YNi₅Sn (space group P6₃/mmc), Ni/Sn site exchange, charge: 0 by ML-r2SCAN -> E_f (close antisite pair) 1.30 eV
Au₂SnSe₃ (space group Cc), Sn/Au site exchange, charge: 0 by ML-r2SCAN -> E_f (close antisite pair) 1.07 eV
Hf₃Ru₂Ag (space group P4/mmm), Ru/Hf site exchange, charge: 0 by ML-r2SCAN -> E_f (close antisite pair) 3.05 eV
PtCu₂Au₂ (space group Cmmm), Cu/Au site exchange, charge: 0 by ML-r2SCAN -> E_f (close antisite pair) 0.17 eV
YPS (space group Pnma), P and S on each other's sites, charge: 0 by ML-r2SCAN -> E_f (close antisite pair) 2.71 eV
Sb4Se3 (space group R-3m), Sb and Se on each other's sites, charge: 0 by ML-r2SCAN+rVV10 -> E_f (close antisite pair) 0.23 eV
FeRh₃ (space group P6₃/mmc), Fe/Rh site exchange, charge: 0 by ML-r2SCAN -> E_f (close antisite pair) 0.12 eV
Y3AlO6 (space group Cmc21), Al and Y on each other's sites, charge: 0 by ML-r2SCAN -> E_f (close antisite pair) 2.86 eV
Mg₃GaN (space group Pm3̄m), Mg/Ga site exchange, charge: 0 by ML-r2SCAN -> E_f (close antisite pair) 1.55 eV
W₅Si₄ (space group Pnma), Si/W site exchange, charge: 0 by ML-r2SCAN -> E_f (close antisite pair) 2.30 eV
Sn₃GeO₈ (space group Immm), Ge/Sn site exchange, charge: 0 by ML-r2SCAN -> E_f (close antisite pair) -0.17 eV
Hf₄Ag₁₂Sn₁₂Pd₃Au (space group Pc), Au/Ag site exchange, charge: 0 by ML-r2SCAN -> E_f (close antisite pair) -0.11 eV
SiNi₆Ge (space group I4/mcm), Ni/Si site exchange, charge: 0 by ML-r2SCAN -> E_f (close antisite pair) 1.56 eV
F₃Rh (space group Pm3̄n), F/Rh site exchange, charge: 0 by ML-r2SCAN -> E_f (close antisite pair) 5.79 eV
CuFeCrS₄ (space group P6̄m2), Cr/Cu site exchange, charge: 0 by ML-r2SCAN -> E_f (close antisite pair) 1.15 eV
SrZnTe₂O₇ (space group Ama2), Te/Zn site exchange, charge: 0 by ML-r2SCAN -> E_f (close antisite pair) 2.99 eV